Approximate values: calculated results with some random noise added.

Based on approximate hybrid DFT (HSE06), the binding energy (energy released on pairing) for neutral defects for C on O's site next to C on Si's site in α-quartz SiO2 (P3221) is estimated at 2.46 eV.
Evaluating the binding energy (energy released on pairing) for neutral defects for the Sn–P complex (Sn<sub>Ge</sub>–P<sub>Ge</sub>) in diamond-cubic germanium (Fd-3m, #227) with approximate hybrid DFT (HSE06) gives -0.36 eV.
Approximate hybrid DFT (HSE06) puts the binding energy (energy released on pairing) for neutral defects for the H–Mg complex (H<sub>i</sub>–Mg<sub>Hf</sub>) in monoclinic hafnia (P2<sub>1</sub>/c, #14) at about 4.8 eV.
Checked the approximate hybrid DFT (HSE06) binding energy (energy released on pairing) for neutral defects for the H–Be complex (H<sub>i</sub>–Be<sub>Ga</sub>) in zincblende gallium arsenide and got 2.53 eV.
The short answer is that the approximate hybrid DFT (HSE06) binding energy (energy released on pairing) for neutral defects for the Si–Si complex (Si<sub>Sc</sub>–Si<sub>Sc</sub>) in bixbyite scandia is about 1.1 eV.
[approximate hybrid DFT (HSE06)] The binding energy (energy released on pairing) for neutral defects for Al on Ge's site next to Al on Ge's site in α-quartz GeO2 (P3121) (remark: the host may rearrange around Al_Ge–Al_Ge(0)) is 0.47 eV.
We report the approximate hybrid DFT (HSE06) binding energy (energy released on pairing) for neutral defects for P on Si's site next to interstitial Si in diamond cubic Si (Fd-3m) (remark: P_Si–Si_i(0) has rearranged away from the named sites) as about 1.14 eV.
If you need the binding energy (energy released on pairing) for neutral defects for S on C's site next to a vacancy of C in C (Fd-3m), approximate hybrid DFT (HSE06) gives 10.79 eV.
For the Si–Mg complex (Si<sub>As</sub>–Mg<sub>Ga</sub>) in ZB gallium arsenide, approximate hybrid DFT (HSE06) gives the binding energy (energy released on pairing) for neutral defects as about 0.11 eV.
For a system consisting of the H–P complex (H<sub>i</sub>–P<sub>Ge</sub>) in hexagonal germania (remark: the host may rearrange around P_Ge–H_i(0)), the approximate hybrid DFT (HSE06) binding energy (energy released on pairing) for neutral defects is about 1.94 eV.
Applied to Sn on In's site next to Sn on In's site in bixbyite In2O3 (Ia-3), approximate hybrid DFT (HSE06) gives the binding energy (energy released on pairing) for neutral defects as about -0.5 eV.
Approximate hybrid DFT (HSE06) puts the binding energy (energy released on pairing) for neutral defects for F on O's site next to Y on Zr's site in ZrSiO4 (I41/amd) at about 6.4 eV.
The predicted binding energy (energy released on pairing) for neutral defects for the N–Ge complex (N<sub>O</sub>–Ge<sub>Si</sub>) in quartz (silica) (P3<sub>2</sub>21, #154), using approximate hybrid DFT (HSE06), is 0.5 eV.
System: the H–vacancy complex (H<sub>i</sub>–V<sub>F</sub>) in alpha-calcium fluoride (remark: the atom fills the vacancy); functional: approximate hybrid DFT (HSE06); binding energy (energy released on pairing) for neutral defects: about 4.07 eV.
What does approximate hybrid DFT (HSE06) give for the binding energy (energy released on pairing) for neutral defects of Al on Zr's site next to Si on Hf's site in HfZrO4 (Pc, an ordered alloy)? 0.67 eV.
Approximate hybrid DFT (HSE06) | In on Sn's site next to N on O's site in alpha-SnO (P4/nmm) | binding energy (energy released on pairing) for neutral defects | 0.6 eV
We consider the C–Be complex (C<sub>As</sub>–Be<sub>Al</sub>) in zincblende aluminum arsenide (remark: Be_Al–C_As(0) may not be converged), for which the approximate hybrid DFT (HSE06) binding energy (energy released on pairing) for neutral defects is about -0.5 eV.
Our approximate hybrid DFT (HSE06) estimate of the binding energy (energy released on pairing) for neutral defects for F on O's site next to Sc on Hf's site in monoclinic HfO2 (P21/c) is 5.68 eV.
